{"formula": "Rb2TeBr6", "sg": "Ama2", "xc": "ML-r²SCAN shifted to the HSE06 gap + SOC", "direct absorption onset at α = 1 μm⁻¹ [eV]": 2.60}
{"formula": "ZnLa2BaSe5", "sg": "Cm", "xc": "ML-r²SCAN+rVV10 shifted to the HSE06 gap", "direct absorption onset at α = 1 μm⁻¹ [eV]": 2.51}
{"formula": "Cd4Mg2YNaTe8", "sg": "P-3m1", "xc": "ML-r²SCAN+rVV10 shifted to the HSE06 gap", "direct absorption onset at α = 1 μm⁻¹ [eV]": 2.24}
{"formula": "CuBaAs2O7", "sg": "P21/c", "xc": "ML-r²SCAN shifted to the HSE06 gap", "direct absorption onset at α = 1 μm⁻¹ [eV]": 4.37}
{"formula": "B11H21AlO6", "sg": "P-1", "xc": "ML-r²SCAN+rVV10 shifted to the HSE06 gap", "direct absorption onset at α = 1 μm⁻¹ [eV]": 5.38}
{"formula": "Mo2HfO8", "sg": "R-3", "xc": "ML-r²SCAN+rVV10 shifted to the HSE06 gap", "direct absorption onset at α = 1 μm⁻¹ [eV]": 4.91}
{"formula": "SnPdS3", "sg": "C2/m", "xc": "ML-r²SCAN+rVV10 shifted to the HSE06 gap", "direct absorption onset at α = 1 μm⁻¹ [eV]": 2.37}
{"formula": "Bi2Te4O11", "sg": "C2/c", "xc": "ML-r²SCAN+U shifted to the HSE06 gap", "direct absorption onset at α = 1 μm⁻¹ [eV]": 4.26}
{"formula": "Pb2Zn2F7", "sg": "P-1", "xc": "ML-r²SCAN shifted to the HSE06 gap", "direct absorption onset at α = 1 μm⁻¹ [eV]": 2.42}
{"formula": "CdZr3CaS4O4", "sg": "P-1", "xc": "ML-r²SCAN+U shifted to the HSE06 gap", "direct absorption onset at α = 1 μm⁻¹ [eV]": 3.14}
{"formula": "PdCuCl4", "sg": "C2/m", "xc": "ML-r²SCAN+U shifted to the HSE06 gap", "direct absorption onset at α = 1 μm⁻¹ [eV]": 2.50}
{"formula": "CdLi2Br2Cl2", "sg": "P-3", "xc": "ML-r²SCAN+rVV10 shifted to the HSE06 gap", "direct absorption onset at α = 1 μm⁻¹ [eV]": 4.87}
{"formula": "Sn2CuBa2F14", "sg": "C2/c", "xc": "ML-r²SCAN shifted to the HSE06 gap", "direct absorption onset at α = 1 μm⁻¹ [eV]": 6.47}
{"formula": "PaKCs2F8", "sg": "P2/m", "xc": "ML-r²SCAN shifted to the HSE06 gap", "direct absorption onset at α = 1 μm⁻¹ [eV]": 6.58}
{"formula": "Y2OS2", "sg": "P21/c", "xc": "ML-r²SCAN shifted to the HSE06 gap", "direct absorption onset at α = 1 μm⁻¹ [eV]": 3.87}
{"formula": "PbSr4Se5", "sg": "I4", "xc": "ML-r²SCAN shifted to the HSE06 gap + SOC", "direct absorption onset at α = 1 μm⁻¹ [eV]": 2.67}
{"formula": "SnIn2NiO6", "sg": "R3", "xc": "ML-r²SCAN+U shifted to the HSE06 gap", "direct absorption onset at α = 1 μm⁻¹ [eV]": 3.55}
{"formula": "C10H11BrO4S", "sg": "P-1", "xc": "ML-r²SCAN+rVV10 shifted to the HSE06 gap", "direct absorption onset at α = 1 μm⁻¹ [eV]": 4.56}
{"formula": "C2H16N4O18V2U2", "sg": "P-1", "xc": "ML-r²SCAN+rVV10 shifted to the HSE06 gap", "direct absorption onset at α = 1 μm⁻¹ [eV]": 4.38}
{"formula": "AgScSrTe2S", "sg": "Cmcm", "xc": "ML-r²SCAN+rVV10 shifted to the HSE06 gap", "direct absorption onset at α = 1 μm⁻¹ [eV]": 1.71}
{"formula": "ordered Li0.25Na0.75Br", "sg": "I-42m", "xc": "ML-r²SCAN+rVV10 shifted to the HSE06 gap", "direct absorption onset at α = 1 μm⁻¹ [eV]": 5.40}
{"formula": "Cs2RbNbTe4", "sg": "I-42m", "xc": "ML-r²SCAN+rVV10 shifted to the HSE06 gap", "direct absorption onset at α = 1 μm⁻¹ [eV]": 1.86}
{"formula": "ordered K1.5Na0.5InBr5", "sg": "P-1", "xc": "ML-r²SCAN+rVV10 shifted to the HSE06 gap", "direct absorption onset at α = 1 μm⁻¹ [eV]": 3.97}
{"formula": "TlSrCO3F", "sg": "P-6m2", "xc": "ML-r²SCAN shifted to the HSE06 gap", "direct absorption onset at α = 1 μm⁻¹ [eV]": 5.34}
{"formula": "Li4GdSbO6", "sg": "C2", "xc": "ML-r²SCAN shifted to the HSE06 gap", "direct absorption onset at α = 1 μm⁻¹ [eV]": 5.52}
{"formula": "ScAgBaS3", "sg": "P21/m", "xc": "ML-r²SCAN shifted to the HSE06 gap", "direct absorption onset at α = 1 μm⁻¹ [eV]": 2.40}
{"formula": "NpTlFrF6", "sg": "P312", "xc": "ML-r²SCAN shifted to the HSE06 gap", "direct absorption onset at α = 1 μm⁻¹ [eV]": 6.00}
{"formula": "MgLi2F5", "sg": "C2/c", "xc": "ML-r²SCAN+U shifted to the HSE06 gap", "direct absorption onset at α = 1 μm⁻¹ [eV]": 3.94}
{"formula": "BaUHfS6", "sg": "P21/c", "xc": "ML-r²SCAN shifted to the HSE06 gap", "direct absorption onset at α = 1 μm⁻¹ [eV]": 2.21}
{"formula": "Ba2ZnBiN", "sg": "P21/m", "xc": "ML-r²SCAN+rVV10 shifted to the HSE06 gap", "direct absorption onset at α = 1 μm⁻¹ [eV]": 1.21}
{"formula": "ZnMn3Nb2O9", "sg": "P3c1", "xc": "ML-r²SCAN+U shifted to the HSE06 gap", "direct absorption onset at α = 1 μm⁻¹ [eV]": 3.47}
{"formula": "RuTlF6", "sg": "R-3m", "xc": "ML-r²SCAN shifted to the HSE06 gap", "direct absorption onset at α = 1 μm⁻¹ [eV]": 2.96}